Machine-learning estimates, not calculations

ML-estimated HSE run on 4H-SiC (P63mc), Mg on C's site next to vanadium (V, which isn't a vacancy) on Si's site finished: binding energy (positive if they attract) (between neutral defects) = 1.84 eV
ML-HSE06 run on wurtzite GaN, complex of Cl replacing a N atom and a Fe_i interstitial (remark: shallow levels aren't counted) finished: distance of the +3/+2 level below the conduction band = 1.83 eV
ML-estimated HSE06 run on silicon, nearest-neighbour configuration of interstitial Cl and an extra Fe atom between lattice sites finished: energy released by the reaction Cl_i(0) + Fe_i(0) → Cl_i–Fe_i(0) = 0.7 eV
ML-predicted HSE06 run on α-quartz SiO2 (P3221), Hf_Si-Fe_i pair finished: complex binding energy for total charge -1 = 0.86 eV
ML-HSE06 run on zinc-blende BAs, boron vacancy next to an oxygen interstitial finished: pair binding energy (v_B(-2) + O_i(0) → v_B–O_i(-2)) = 1.23 eV
estimated HSE06 run on wurtzite ZnO, nearest-neighbour pair of a single Mo atom replacing Zn and the Si-on-Zn substitution finished: binding energy (attraction positive) for Mo_Zn(+1) + Si_Zn(+2) → Mo_Zn–Si_Zn(+3) = -0.89 eV
ML-HSE06 run on germanium, C on Ge's site next to interstitial Cl (remark: shallow levels aren't counted) finished: ε(+1/0) − E_V = 0.59 eV
ML-predicted HSE06 run on β-Ga2O3, complex of a Na_Ga substitution and Sr on the Ga site finished: binding energy (positive if they attract) (Fermi level at mid-gap) = -0.62 eV
ML-estimated HSE06 run on zinc-blende SiGe (F-43m), Be_Si-V_Si pair, an ordered alloy (remark: shallow levels aren't counted) finished: location of ε(0/-1) above the valence band edge = 0.29 eV
ML-r2SCAN run on Cu2O (Pn-3m), Ba(i) carrying total charge +2, cuprite finished: kinetic barrier to long-range diffusion = 0.52 eV
estimated r2SCAN run on YOF (R-3m), interstitial Bi diffusion, rhombohedral, charge +1 finished: migration energy = 1.45 eV
estimated HSE06 run on ZrSiO4 (I41/amd), Re on Zr's site next to interstitial N (remark: shallow levels aren't counted) finished: transition level above valence band (-1/-2) = 4.92 eV
surrogate HSE06 run on monoclinic HfO2 (P21/c), Li on the Hf sublattice immediately neighbouring a vacant Hf site finished: charge-conserving binding energy for Li_Hf(0) + v_Hf(0) → Li_Hf–v_Hf(0) = 1.35 eV
surrogate HSE06 run on HfZrO4 (Pc), In substituting for Hf beside Ge replacing a Hf atom, an ordered alloy (remark: shallow levels aren't counted) finished: (0/-1) level measured from the valence band maximum = 0.84 eV
ML-HSE06 run on monoclinic ZrO2, nearest-neighbor pair of substitutional tungsten on the zirconium sublattice and a S_O substitution finished: binding energy (positive if they attract) (S_O(0) + W_Zr(+2) → S_O–W_Zr(+2)) = 0.42 eV
estimated HSE06 run on rhombohedral LaAlO3, nearest-neighbour configuration of substitutional C on the O site and substitutional Si on the La site finished: complex binding energy with E_F at the valence band's top = 1.04 eV
ML-predicted HSE06 run on alpha-Al2O3 (R-3c), complex of Sc in place of one Al atom and Zr at an Al site finished: pair binding energy (Sc_Al(0) + Zr_Al(-1) → Sc_Al–Zr_Al(-1)) = 1.01 eV
ML-predicted HSE06 run on Sc2O3, Nb atom at an interstitial site carrying total charge +2, bixbyite finished: migration barrier = 2.25 eV
surrogate HSE06 run on h-BN (P63/mmc), complex of substitutional sodium on the boron sublattice and a Fe_i interstitial finished: binding energy (positive if they attract) (Fermi level at the valence band's top) = 2.47 eV
surrogate HSE06 run on zinc-blende GaP, substitutional S on the P site as a nearest neighbour of the Lu-on-Ga substitution finished: charge-conserving binding energy for Lu_Ga(0) + S_P(+1) → Lu_Ga–S_P(+1) = 0.22 eV
ML-predicted HSE06 run on fluorite CeO2, Ga on the Ce sublattice as a nearest neighbour of the N_i defect (remark: shallow levels aren't counted) finished: +1/0 thermodynamic level (from VBM) = 2.02 eV
surrogate r2SCAN run on GaSb, Zr(Ga) diffusing via V(Ga) with charge -1, zinc-blende finished: hopping barrier for long-range diffusion = 1.78 eV
surrogate HSE06 run on zinc-blende GaAs, extra, interstitial Cl atom beside Na substituting for Ga finished: binding energy (positive if they attract) (Na_Ga(-1) + Cl_i(+1) → Na_Ga–Cl_i(0)) = 1.07 eV
ML-HSE06 run on crystalline InGaZnO4, with Ga and Zn ordered in rows, complex of cadmium in place of one gallium atom and a germanium atom occupying a zinc site finished: neutral-state association energy = 3.14 eV